| Crystal | Space group | System | Functional | Remark | Result |
|---|---|---|---|---|---|
| Ag$_3$TbTe$_3$ | R$\bar{3}$, no. 148 | for T = 300 K | ML-r2SCAN+rVV10 | - | four-phonon scattering as a percentage of all scattering of heat-carrying phonons 20.9 |
| TaBiBa$_2$O$_6$ | Fm$\bar{3}$m, no. 225 | - | ML-HSE | - | reflectance R (hν < E$_g$) 0.139 |
| MnGeSe4 | P2/m | - | ML-r2SCAN+rVV10 | - | bulk/shear modulus ratio 1.88 |
| Sn$_2$PoS$_4$ | P2$_1$/c, no. 14 | - | ML-r2SCAN+rVV10 | - | speed of sound (longitudinal) 2.79 km/s |
| Rb2NaInF6 | Fm-3m | - | ML-r²SCAN | - | E-modulus 65 GPa |
| Ni3SnS4 | I-42m | - | ML-r²SCAN | - | bulk modulus −V(∂P/∂V) 79 GPa |
| body-centered cubic Mo(110) on a tetragonal MgSiAs$_2$(101) substrate, fit 2 | - | - | ML-r2SCAN+rVV10 | - | interface dipole Δ 0.52 eV |
| Zr$_2$MnNi$_6$Ge$_2$Ir | P2$_1$/m, no. 11 | - | ML-r²SCAN | - | ν 0.320 |
| CdCaBeSb$_2$ | Cmc2$_1$, no. 36 | - | ML-r2SCAN+rVV10 and r2SCAN | - | wavenumber of the most intense infrared band 349 cm^-1 |
| Pb$_3$Tl$_8$Ta$_6$Zr$_{11}$C$_{12}$ | Pm, no. 6 | - | ML-r²SCAN | - | dip reflectivity R$_{dip}$ 44.6 % |
| Sn$_4$LiTe$_5$ | C2/m, no. 12 | - | ML-r2SCAN+rVV10 | - | magnetic moment 0.000 Bohr magnetons per atom |
| Cu$_5$Pd$_7$Y | Imm2, no. 44 | - | ML-r²SCAN | - | magnetic moment 0.000 Bohr magnetons per atom |
| Au(111) coating on Nb-terminated Nb$_2$AlC(0001) (211 MAX structure) | - | - | ML-r2SCAN+rVV10 | - | interfacial separation 2.27 Å |
| Sc$_6$CoCa$_5$O$_{13}$ | R3m, no. 160 | - | ML-r2SCAN+U | - | maximum magnetic moment on an individual atom 2.08 μ_B |
| BaO | R-3c | interstitial H | ML-HSE | further charges may be stable | E$_c$ − ε(+/0) 0.48 eV |
| Zr3Ru4Si2 | P-62m | - | ML-r²SCAN | - | A$_U$ 0.198 |
| PrMg3FeGe3 | P-1 | - | ML-r²SCAN | 4f moments left out | absolute spin polarisation at the Fermi level 0.3 % |
| ZrSrAs$_2$ | P6$_3$/mmc, no. 194 | - | ML-r2SCAN+rVV10 | - | ε″ (interband, 1.5 eV) 18.2 |
| AlAg$_2$S$_3$ | Imm2, no. 44 | - | ML-r²SCAN | - | calculated density 4.32 g/cc |
| InAgLi$_2$ | P4/mmm, no. 123 | - | ML-r²SCAN | - | bulk modulus −V(∂P/∂V) 44 GPa |
| W2In3Co | R-3m | - | ML-r²SCAN | - | formation enthalpy with spin-orbit coupling 0.16 eV/atom |
| Ta(110) coating on MoC(10$\bar{1}$0) (tungsten carbide structure) | - | - | ML-r2SCAN+rVV10 | this method failed a lab check | Young contact angle θ$_Y$ 6 ° |
| CaCdW$_2$O$_8$ | P$\bar{3}$, no. 147 | - | ML-r2SCAN shifted to the HSE06 gap | - | direct absorption onset at α = 1 μm⁻¹ 6.05 eV |
| Ta$_3$Na$_3$TeO$_{12}$ | P1, no. 1 | - | ML-r²SCAN | - | volume 12.2 Å^3/atom |